Rough figures, taken from calculations and perturbed at random

approximate HSE06 predicts that one H atom in an interstitial position adjacent to the Ga_Al substitutional defect in wurtzite AlN has an energy gain upon Ga_Al(0) + H_i(+1) → Ga_Al–H_i(+1) of -0.21 eV. approximate HSE06 gives Ti replacing a Hf atom beside B in place of one Si atom in HfSiO4 (space group I41/amd) a binding energy for B_Si(-1) + Ti_Hf(-1) → B_Si–Ti_Hf(-2) of -0.32 eV. approximate HSE06 predicts that Si occupying one Al site adjacent to the V_Al defect in θ-Al2O3 (remark: the host may rearrange around Si_Al–v_Al(+1); the host may rearrange around Si_Al–v_Al(0)) has a +1/0 level relative to the VBM of 0.69 eV. approximate HSE06 gives interstitially diffusing Hf with charge +4 in garnet Y3Al5O12 (remark: r2SCAN's barrier changed by -0.31 eV from the smaller supercell to the larger, so it may not be converged in the cell's size; In r2SCAN a form with the displaced host atom further from the guest, or the host further rearranged, lies up to 0.2 eV below the lowest compact form) a migration enthalpy (in all three dimensions) of 1.72 eV. approximate HSE06 gives the Te_P-Te_P pair in zinc-blende GaP (remark: the host may rearrange around Te_P–Te_P(0)) a ε(+2/0) − E_V of 2.01 eV. approximate HSE06 gives the first-neighbour pair formed by a single N atom replacing O and N occupying one O site in rutile SnO2 a 0/-1 ionization level above the VBM of 2.12 eV. approximate HSE06 gives the nearest-neighbour pair of substitutional F on the O site and Ge occupying one Si site in α-quartz SiO2 (space group P3221) (remark: the host may rearrange around F_O(0)) a neutral complex dissociation energy of 1.53 eV. approximate HSE06 gives the O_S-P_S complex in 2H-MoS2 an energy gain upon O_S(0) + P_S(-1) + h⁺ → O_S–P_S(0) of 0.38 eV. approximate HSE06 gives the Lu_Hf-Nb_Hf pair in monoclinic HfO2 a complex binding energy for total charge 0 of 0.62 eV. approximate HSE06 gives N on O's site next to N on O's site in rutile GeO2 (remark: the host may rearrange around N_O–N_O(+4)) a location of ε(+4/+3) above the valence band edge of 0.37 eV. approximate HSE06 predicts that P on Si's site next to interstitial F in zinc-blende SiGe (an ordered alloy) (remark: P_Si–F_i(+2) can rearrange into a lower defect; P_Si(+1) can rearrange into a lower defect; F_i(+1) can rearrange into a lower defect; F_i can rearrange into a lower defect) has an energy lowering upon pairing, P_Si(+1) + F_i(+1) → P_Si–F_i(+2) of -0.11 eV. approximate HSE06 predicts that a complex of one Ga atom in place of a host Si atom and substitutional P on the Si site at nearest-neighbour separation in 4H-SiC has a pair binding energy for a Fermi level at the conduction band's bottom of 0.38 eV. approximate HSE06 gives Hf on Y's site next to Si on Y's site in cubic Y2O3 (space group Ia-3) a binding energy (positive if they attract) (Hf_Y(+1) + Si_Y(+1) → Hf_Y–Si_Y(+2)) of 0.6 eV. approximate HSE06 predicts that Sn substituting for C adjacent to the C interstitial in C (space group Fd-3m) (remark: Sn_C–C_i(-2) may not be converged) has a complex binding energy for total charge -2 of 3.06 eV. approximate HSE06 predicts that an extra, interstitial H atom beside Nb substituting for Ti in rutile TiO2 (remark: sensitive to the host's soft mode) has a +2/0 ionization level above the VBM of 2.93 eV. approximate HSE06 gives the 0 state of Ar interstitial in BeO (space group P63mc) (wurtzite) a diffusion barrier (in all three dimensions) of 1.78 eV. approximate HSE06 gives the N_O-N_O pair in ZrSiO4 (space group I41/amd) a Fermi-level-dependent binding energy at mid-gap of -0.05 eV. approximate r2SCAN predicts that Ca_int^+2 in YF3 (orthorhombic) has a migration enthalpy (along [0 1 0]) of 0.32 eV. approximate r2SCAN predicts that Pt_i [+2] in YOF (rhombohedral) (remark: In r2SCAN the search met a form with two or more host atoms on other elements' sites, 2.5 eV under the path's top; The r2SCAN search in 96 sites also met a path whose top is at only about 2.0 eV) has a migration enthalpy (within the (0 0 1) plane) of 3.04 eV. approximate HSE06 predicts that a complex of Ga replacing a Sn atom and a Ga atom occupying a Sn site in litharge-type SnO has a complex binding energy, Ga_Sn(-1) + Ga_Sn(-1) → Ga_Sn–Ga_Sn(-2) of -0.13 eV. approximate HSE06 gives substitutional C on the N site with a single N vacancy as its nearest neighbour in Si2N2O (space group Cmc21) (remark: C_N–v_N(0) can rearrange into a lower defect; C_N–v_N can rearrange into a lower defect; v_N can rearrange into a lower defect) an energy gain upon C_N(-1) + v_N(+1) → C_N–v_N(0) of 1.75 eV. approximate HSE06 predicts that a complex of the lanthanum vacancy and a vacant oxygen site in rhombohedral LaAlO3 (space group R-3c) has a binding energy (positive if they attract) (Fermi level at the valence band's top) of 0.04 eV. approximate HSE06 predicts that the Si_As substitutional defect adjacent to the O_As substitutional defect in zinc-blende GaAs has an energy lowering upon pairing, O_As(+1) + Si_As(-1) → O_As–Si_As(0) of 0.64 eV. approximate HSE06 gives a complex of an In atom occupying a Si site and Zn in place of one Si atom in diamond cubic Si (space group Fd-3m) a binding energy in the neutral charge state of 1.23 eV.